Estimated by a model fitted to DFT

| Crystal | Symmetry | System | Method | Remark | Result |
|---|---|---|---|---|---|
| β-Si3N4 | No. 176 | migration of the magnesium interstitial, q = 0 | ML-HSE06 | - | migration barrier 0.38 eV |
| wurtzite AlN | P63mc | C on Al's site next to Se on N's site | surrogate HSE06 | shallow levels aren't counted | transition level ε(2-/3-) measured from the VBM 5.43 eV |
| θ-Al2O3 | C2/m | interstitial Li next to interstitial N | ML-HSE06 | - | pair binding energy (Fermi energy at mid-gap, isolated defects minus complex) 1.12 eV |
| hexagonal BN | - | complex formed by copper substituting for boron and chlorine at an interstitial site | ML-HSE06 | shallow levels aren't counted | transition level ε(0/-) measured from the VBM 1.83 eV |
| rutile TiO2 | No. 136 | migration of the rhenium interstitial, q = +3 | ML-estimated r²SCAN | - | migration barrier 2.05 eV |
| diamond (C) | - | complex formed by substitutional germanium and nitrogen at an interstitial site | ML-predicted HSE06 | - | pair binding energy ((Ge_C–N_i)′ from Ge_C^× + N_i′, isolated defects minus complex) 0.27 eV |
| sphalerite-type CdTe | - | complex formed by bromine substituting for tellurium and copper at an interstitial site | ML-predicted HSE06 | - | pair binding energy (Fermi energy at mid-gap, isolated defects minus complex) -0.21 eV |
| alpha-quartz SiO2 | P3221 | Mg on Si's site next to interstitial O | ML-predicted HSE06 | - | pair binding energy (neutral pair from neutral constituents, isolated defects minus complex) 2.5 eV |
| baddeleyite-type HfO2 | - | complex formed by niobium substituting for hafnium and titanium substituting for hafnium | estimated HSE06 | - | pair binding energy ((Nb_Hf–Ti_Hf)′ from Nb_Hf^× + Ti_Hf′, isolated defects minus complex) 0.09 eV |
| tetragonal HfSiO4 | No. 141 | complex formed by phosphorus substituting for hafnium and nitrogen at an interstitial site | surrogate HSE06 | shallow levels aren't counted | transition level ε(0/-) measured from the VBM 4.31 eV |
| monoclinic Ga2O3 | - | complex formed by sulfur substituting for oxygen and yttrium substituting for gallium | estimated HSE06 | - | pair binding energy ((S_O–Y_Ga)^•••• from S_O^•••• + Y_Ga^×, isolated defects minus complex) 0.05 eV |
| cubic GaAs | - | complex formed by scandium substituting for gallium and silicon substituting for arsenic | ML-estimated HSE06 | - | pair binding energy ((Sc_Ga–Si_As)^× from Sc_Ga^× + Si_As′ + h⁺, isolated defects minus complex) 0.04 eV |
| cubic Y2O3 | No. 206 | complex formed by gallium substituting for yttrium and nitrogen substituting for oxygen | ML-estimated HSE06 | shallow levels aren't counted | transition level ε(0/-) measured from the VBM 2.58 eV |
| cubic MgO | No. 225 | complex formed by aluminum substituting for magnesium and an oxygen antisite on the magnesium site | ML-HSE06 | shallow levels aren't counted | transition level ε(-/2-) measured from the VBM 5.59 eV |
| 2H-WS2 | P63/mmc | C on S's site next to Ga on W's site | ML-predicted HSE06 | - | pair binding energy (neutral pair from neutral constituents, isolated defects minus complex) 0.21 eV |
| 4H-SiC | - | complex formed by bromine substituting for carbon and bromine substituting for carbon | ML-predicted HSE06 | shallow levels aren't counted | transition level ε(4+/3+) measured from the VBM 1.36 eV |
| monoclinic InGaZnO4 | No. 10 | complex formed by silicon substituting for indium and titanium substituting for zinc, atomically ordered alloy | estimated HSE06 | - | pair binding energy (neutral pair from neutral constituents, isolated defects minus complex) -0.32 eV |
| 2H-WSe2 | - | complex formed by aluminum substituting for tungsten and potassium at an interstitial site | ML-HSE06 | shallow levels aren't counted | transition level ε(0/-) measured from the VBM 0.24 eV |
| cubic BAs | - | complex formed by chromium at an interstitial site and copper at an interstitial site | ML-estimated HSE06 | - | pair binding energy (Fermi energy at mid-gap, isolated defects minus complex) 0.31 eV |
| monoclinic ZrO2 | - | complex formed by germanium substituting for zirconium and rhenium substituting for zirconium | surrogate HSE06 | shallow levels aren't counted | transition level ε(3-/4-) measured from the VBM 5.19 eV |
| ordered zincblende SiGe | No. 216 | migration of the zirconium interstitial, q = +2 | ML-HSE06 | - | migration barrier 1.98 eV |
| zincblende ZnS | No. 216 | migration of the tantalum interstitial, q = +1 | estimated r²SCAN | - | migration barrier 1.12 eV |
| rocksalt TiC | No. 225 | titanium-vacancy-assisted migration of titanium-site indium | ML-estimated r²SCAN | - | migration barrier 5.26 eV |
| garnet Y3Al5O12 | No. 230 | migration of the tantalum interstitial, q = +2 | surrogate r²SCAN | - | migration barrier 1.4 eV |
| hcp Ru | No. 194 | ruthenium-vacancy-assisted migration of ruthenium-site phosphorus | ML-predicted r²SCAN | - | migration barrier 1.75 eV |
| 2H-MoS2 | P63/mmc | P on S's site next to interstitial Li | ML-HSE06 | - | pair binding energy (Fermi energy at mid-gap, isolated defects minus complex) 0.58 eV |
| monoclinic HfZrO4 | No. 7 | complex formed by indium substituting for hafnium and rhenium substituting for zirconium, atomically ordered alloy | ML-HSE06 | shallow levels aren't counted | transition level ε(2-/3-) measured from the VBM 4.99 eV |
| tetragonal rutile SnO2 | - | complex formed by nitrogen substituting for oxygen and phosphorus substituting for tin | ML-HSE06 | - | pair binding energy ((N_O–P_Sn)^× from N_O′ + P_Sn^•, isolated defects minus complex) 0.87 eV |
| rhombohedral LaAlO3 | - | complex formed by titanium substituting for lanthanum and sodium at an interstitial site | ML-HSE06 | - | pair binding energy (neutral pair from neutral constituents, isolated defects minus complex) 1.41 eV |
| CuAu-I ordered InGaAs2 | - | complex formed by germanium substituting for indium and silicon substituting for indium, atomically ordered alloy | ML-predicted HSE06 | - | pair binding energy (Fermi energy at the conduction band edge, isolated defects minus complex) -0.34 eV |
| fluorite-type CoSi2 | No. 225 | migration of the helium interstitial | ML-predicted r²SCAN | - | migration barrier 0.36 eV |
| hexagonal La2O3 | P-3m1 | Fe on La's site next to Hf on La's site | estimated HSE06 | shallow levels aren't counted | transition level ε(3+/2+) measured from the VBM 0.28 eV |